Rough figures, taken from calculations and perturbed at random

## monoclinic HfO2, Sr on Hf's site next to a vacancy of O
approximate HSE06 results
0/-1 thermodynamic level (from VBM): 4.25 eV

## zinc-blende ZnSe (F-43m), H interstitial with Al on the Zn sublattice as its nearest neighbour
approximate HSE06 results
binding energy (positive if they attract) (Fermi level at the conduction band's bottom): 0.86 eV

## α-Al2O3, first-neighbour pair formed by the Zn-on-Al substitution and C at a site normally held by Al
approximate HSE06 results
complex binding energy for total charge +2: 0.37 eV

## beta-Ga2O3, S replacing an O atom paired with a Ga atom at an interstitial site
approximate HSE06 results
remark: S_O–Ga_i(+7) may not be converged; S_O–Ga_i(+5) may not be converged
E(+7/+5) − E_VBM: -0.21 eV

## wurtzite GaN (P63mc), Sn on Ga's site next to interstitial F
approximate HSE06 results
transition level for +1/0 relative to the VBM: 0.45 eV

## ZB InP, complex of a Zn atom occupying an In site and a vacant P site
approximate HSE06 results
binding energy for all-neutral constituents: 2.54 eV

## rhombohedral LaAlO3, V_O-V_O pair
approximate HSE06 results
pair binding energy at total charge +1: 0.42 eV

## B4 ZnO, nearest-neighbor pair of F on the O site and Cu replacing a Zn atom
approximate HSE06 results
binding energy (positive if they attract) (between neutral defects): 1.08 eV

## β-Si3N4 (P63/m), complex of a vacant N site and Mg occupying one Si site at nearest-neighbour separation
approximate HSE06 results
fixed-charge binding energy for Mg_Si(-2) + v_N(0) → Mg_Si–v_N(-2): 1.53 eV

## 4H-SiC (P63mc), Mg on Si's site next to vanadium (V, which isn't a vacancy) on Si's site
approximate HSE06 results
remark: at or just beyond a band edge in HSE06
transition level above valence band (-2/-3): 2.94 eV

## alpha-quartz SiO2 (P3221), one Sn atom in place of a host Si atom with one Na atom in an interstitial position as its nearest neighbour
approximate HSE06 results
binding energy (positive if they attract) (Sn_Si(0) + Na_i(+1) → Sn_Si–Na_i(+1)): -0.06 eV

## bixbyite In2O3, W replacing an In atom
approximate HSE06 results
remark: at or just beyond a band edge in HSE06
+3/+2 ionization level above the VBM: 2.79 eV